Calculated results with some random noise added

Crystal & Symmetry & System & Method & Remark & Result \\
\hline
red copper oxide & #224 & migration of the He interstitial, cuprite, q = 0 & approximate HSE06 & - & barrier to long-range migration in three dimensions 0.07 eV \\
WSe2 & P63/mmc & vanadium migration by the interstitial mechanism, bulk 2H, charge +2, unpaired electrons: 3 & approximate r2SCAN & r2SCAN's barrier changed by -0.15 eV from the smaller supercell to the larger, so it may not be converged in the cell's size; In r2SCAN, at the lowest form or the saddle, the supercell's whole layers have slid past each other by 0.3 Å, which one atom in a real crystal can't cause, so the real barrier may differ & migration barrier within the (0 0 1) plane 1.37 eV \\